Estimated by a model fitted to DFT

compound  space group  system  method  remark  result
Al2O3  -  +2 state of Te on the O site paired with a O vacancy, θ-phase  ML-r2SCAN  -  energy barrier for diffusion (excluding formation) 2.94 eV
bixbyite Sc2O3  -  Cl on O's site next to interstitial Cu  surrogate HSE06  shallow levels aren't counted  location of ε(+2/0) above the valence band edge 4.65 eV
ZnO  P63mc  -1 state of Zn-site La with an adjacent Zn vacancy, wurtzite  ML-r2SCAN  -  migration barrier 1.61 eV
h-BN  -  Si atom occupying a B site next to a Zr_B substitution  estimated HSE06  -  pair binding energy (Si_B(-1) + Zr_B(0) → Si_B–Zr_B(-1)) 1.48 eV
bixbyite Y2O3  -  Ag_Y substitutional defect in the first coordination shell of Mg substituting for Y  ML-HSE06  -  binding energy (positive if they attract) (Ag_Y(-1) + Mg_Y(-1) → Ag_Y–Mg_Y(-2)) 0.1 eV
cuprite Cu2O  -  interstitially diffusing In, q = +3  ML-HSE06  -  kinetic barrier to long-range diffusion 0.64 eV
4H-SiC  -  first-neighbour pair formed by the B_C substitutional defect and a single Cr interstitial  estimated HSE06  -  fixed-charge binding energy (q = +1) 1.96 eV
rhombohedral LaAlO3  -  nearest-neighbour pair of one Zr atom in place of a host La atom and one C atom in place of a host La atom  ML-HSE06  shallow levels aren't counted  transition level for +2/0 relative to the VBM 3.37 eV
monoclinic ZrO2  -  N(i)(+5)  ML-predicted r2SCAN  -  rate-limiting migration barrier 1.64 eV
SiGe, ordered as zinc blende (the real alloy is random)  -  Bi at a Ge site next to P on the Ge site  ML-HSE06  -  binding energy (positive if they attract) (Bi_Ge(+1) + P_Ge(+1) → Bi_Ge–P_Ge(+2)) -0.25 eV
zinc-blende ZnSe  -  C on Se's site next to Si on Zn's site  surrogate HSE06  -  fixed-charge binding energy (q = 0) 2.26 eV
monoclinic HfO2  -  Lu_Hf-K_i pair  ML-predicted HSE06  shallow levels aren't counted  location of ε(0/-2) above the valence band edge 5.68 eV
anatase TiO2  -  first-neighbour pair formed by one Zr atom in place of a host Ti atom and a single P atom replacing O  ML-estimated HSE06  shallow levels aren't counted  +5/-1 transition level relative to the CBM (downward) 1 eV
ZnTe  F-43m  complex of a single Zn vacancy and the Na-on-Zn substitution at nearest-neighbour separation  estimated HSE06  -  binding energy (positive if they attract) (Na_Zn(-1) + v_Zn(0) + h⁺ → Na_Zn–v_Zn(0)) 0.53 eV
wurtzite GaN  P63mc  Co_i-F_i complex  ML-HSE06  -  binding energy evaluated at the valence band's top 0.45 eV
wurtzite AlN  -  complex of the Ni_Al substitutional defect and Ca substituting for Al at nearest-neighbour separation  ML-estimated HSE06  shallow levels aren't counted  depth of the -1/-2 level below the CBM 3.46 eV